Surrogate-model predictions

At the surrogate r2SCAN+rVV10 level, Mg(0001)/PdCoO$_2$(01$\bar{1}$1) (remark: this method has passed no lab check, and failed one on pairs that react) shows a work of separation W$_{sep}$ of 3.2 J m-2.
At the surrogate r2SCAN+rVV10 level, Co(0001)/NiGe(111) (remark: this method has passed no lab check, and failed one on pairs that react) shows a work of separation W$_{sep}$ of 3.4 J m-2.
According to surrogate r2SCAN+rVV10, a NbSi$_2$(10$\bar{1}$0)/Ni$_3$Si(100) junction has a work of separation W$_{sep}$ of 4.81 J m-2.
At the surrogate r2SCAN+rVV10 level, a Pd$_5$B$_2$(100)/Pd$_2$B(101) junction shows a work of separation W$_{sep}$ of 3.84 J m-2.